Estimates for ideal, clean interfaces

{"formula": "I4̄2d AgGaTe₂(103)/C2/m Ga₄GeO₈(001)", "xc": "surrogate r²SCAN+rVV10", "work per unit area to separate the interface into two free surfaces [J m⁻²]": 0.5}
{"formula": "I4̄ ZnIn₂Se₄(100)/Pm3̄m ScF₃(100)", "xc": "surrogate r²SCAN+rVV10", "work per unit area to separate the interface into two free surfaces [J m⁻²]": 0.78}
{"formula": "I4/mcm Hf₂Ge(101)/Fm3̄m LuS(100)", "xc": "surrogate r²SCAN+rVV10", "work per unit area to separate the interface into two free surfaces [J m⁻²]": 1.7}
{"formula": "I4/mmm TiGa₃(112)/I4/mmm Rb₂HgO₂(110)", "xc": "surrogate r²SCAN+rVV10", "remark": "this method failed a lab check: work of separation", "work per unit area to separate the interface into two free surfaces [J m⁻²]": 1.14}
{"formula": "R-3m PdCoO2(01-12) on I4/mcm Mo2B(101)", "xc": "surrogate r²SCAN+rVV10", "work per unit area to separate the interface into two free surfaces [J m⁻²]": 3.21}
{"formula": "Pnma LaScO3(100) on Cmc21 BaZnF4(010)", "xc": "surrogate r²SCAN+rVV10", "work per unit area to separate the interface into two free surfaces [J m⁻²]": 1.08}
{"formula": "P6/mmm AlB₂(0001)/P4̄m2 InGaSb₂(001) [zincblende (100)]", "xc": "surrogate r²SCAN+rVV10", "remark": "this method failed a lab check: work of separation", "work per unit area to separate the interface into two free surfaces [J m⁻²]": 1.04}
{"formula": "P6/mmm YGa2(0001) on Imm2 Cu2GeTe3(101)", "xc": "surrogate r²SCAN+rVV10", "work per unit area to separate the interface into two free surfaces [J m⁻²]": 2.4}
{"formula": "Pm-3m Sc3InN(100) on P4/nmm HfSiS(001)", "xc": "surrogate r²SCAN+rVV10", "work per unit area to separate the interface into two free surfaces [J m⁻²]": 1.39}
{"formula": "Pca21 CoAsS(100) on Fm-3m NaH(100)", "xc": "surrogate r²SCAN+rVV10", "work per unit area to separate the interface into two free surfaces [J m⁻²]": 0.4}
{"formula": "I4/mcm Mo₂B(001)/Pm3̄m YZn(100)", "xc": "surrogate r²SCAN+rVV10", "work per unit area to separate the interface into two free surfaces [J m⁻²]": 3.97}
{"formula": "P6₃/mmc CrSb(0001)/R3̄m RbLaO₂(0001)", "xc": "surrogate r²SCAN+rVV10", "remark": "this method failed a lab check: work of separation", "work per unit area to separate the interface into two free surfaces [J m⁻²]": 0.42}
{"formula": "Im3̄m Na(110)/R3̄m Ba₃As₂O₈(0001)", "xc": "surrogate r²SCAN+rVV10", "remark": "this method failed a lab check: work of separation", "work per unit area to separate the interface into two free surfaces [J m⁻²]": 0.47}
{"formula": "Pm-3m PdCu3(100) on Fm-3m SnTe(100)", "xc": "surrogate r²SCAN+rVV10", "remark": "this method failed a lab check: work of separation", "work per unit area to separate the interface into two free surfaces [J m⁻²]": 1.77}
{"formula": "P6₃/mmc MnBi(101̄0)/Fm3̄m CaF₂(110)", "xc": "surrogate r²SCAN+rVV10", "remark": "this method failed a lab check: work of separation", "work per unit area to separate the interface into two free surfaces [J m⁻²]": 0.26}
{"formula": "P6₃/mmc Tb(0001)/P6₃/mmc Nb₂AlC(0001)", "xc": "surrogate r²SCAN+rVV10", "work per unit area to separate the interface into two free surfaces [J m⁻²]": 3.43}
{"formula": "Cu(111) on TiSi2(001) (C49 structure)", "xc": "surrogate r²SCAN+rVV10", "remark": "this method has passed no lab check, and failed one on pairs that react", "reversible work per unit area to separate the interface into two free surfaces [J m⁻²]": 2.96}
{"formula": "Pm3̄m TiRe(110)/Pm3̄m HfRu(100)", "xc": "surrogate r²SCAN+rVV10", "work per unit area to separate the interface into two free surfaces [J m⁻²]": 5.38}
{"formula": "P6/mmm ScB₂(0001)/Pmn2₁ Cu₂HgSiSe₄(110)", "xc": "surrogate r²SCAN+rVV10", "remark": "this method failed a lab check: work of separation", "work per unit area to separate the interface into two free surfaces [J m⁻²]": 2.51}
{"formula": "Pm3̄m LuPd(100)/P6₃mc GaN(112̄0)", "xc": "surrogate r²SCAN+rVV10", "remark": "this method failed a lab check: work of separation", "work per unit area to separate the interface into two free surfaces [J m⁻²]": 2.84}
{"formula": "Pm3̄m Ni₃Si(110)/Fm3̄m Au(100)", "xc": "surrogate r²SCAN+rVV10", "work per unit area to separate the interface into two free surfaces [J m⁻²]": 3.24}
{"formula": "P6̄m2 WN(101̄2)/Pm3̄m TmAu(100)", "xc": "surrogate r²SCAN+rVV10", "work per unit area to separate the interface into two free surfaces [J m⁻²]": 3.71}
{"formula": "P4₂/mnm GeO₂(100)/R3̄m Sb₂Te₂Se(0001)", "xc": "surrogate r²SCAN+rVV10", "work per unit area to separate the interface into two free surfaces [J m⁻²]": 0.25}
{"formula": "P63/mmc Ti2InN(0001) on Fdd2 Sr3As4(010)", "xc": "surrogate r²SCAN+rVV10", "remark": "this method failed a lab check: work of separation", "work per unit area to separate the interface into two free surfaces [J m⁻²]": 2.98}